## La2Si2O7(011) (P21/c) on top of PbTe(100) (Fm-3m)
ML-r2SCAN+rVV10 with HSE06 band edges results
hole barrier from La2Si2O7 into PbTe: -2.5 eV

## CdTe(110) (F-43m) on top of Sr4As2O(001) (I4/mmm)
ML-r2SCAN+rVV10 with HSE06 band edges results
hole barrier from CdTe into Sr4As2O: -0.3 eV

## Si2N2O(010) (Cmc21) on top of Ge(110) (Fd-3m), lattice match 2
ML-r2SCAN+rVV10 with HSE06 band edges results
hole barrier from Si2N2O into Ge: -2.6 eV

## CaNb2O6(100) (Pbcn) on top of SrAl4O7(001) (C2/c)
ML-r2SCAN+rVV10 with HSE06 band edges results
hole barrier from CaNb2O6 into SrAl4O7: -0.3 eV